Machine-learning estimates, not calculations

1. AuSn(0001)/Pt2Si3(0001): ML-r2SCAN+rVV10 work of separation 1.6 J/m²
2. RbYS2(10-11)/tetragonal BaTiO3(100): ML-r2SCAN+rVV10 work of separation 0.65 J/m²
3. Im-3m Fe(100) on P42/mnm MoO2(101): ML-r2SCAN+rVV10 work of separation 2.64 J/m²
4. Pm-3m TmMg(100) on P4/mmm CoPt(001): ML-r2SCAN+rVV10 work of separation 4.48 J/m²
5. HfS2(0001)/Cu2HgGeS4(110): ML-r2SCAN+rVV10 work of separation 0.24 J/m²
6. YGe(111)/Fe(111): ML-r2SCAN+rVV10 work of separation 2.92 J/m²
7. I4/mcm Hf2Ge(211) on Fm-3m Cu(111): ML-r2SCAN+rVV10 work of separation 3.25 J/m²
8. film of Mg(0001) on BaO(110): ML-r2SCAN+rVV10 (remark: this method failed a lab check: a work of adhesion's change between two substrates) work of separation 1.07 J/m²
9. VIr3(110)/NaCl(100): ML-r2SCAN+rVV10 (remark: this method failed a lab check: work of separation) work of separation 0.7 J/m²
10. ScS(100)/Pd3B(001): ML-r2SCAN+rVV10 work of separation 1.98 J/m²
11. Ta2N(11-2-1)/MnBi(10-10): ML-r2SCAN+rVV10 work of separation 2.02 J/m²
12. hexagonal GaN(11-20)/Sr2Si(001): ML-r2SCAN+rVV10 work of separation 1.2 J/m²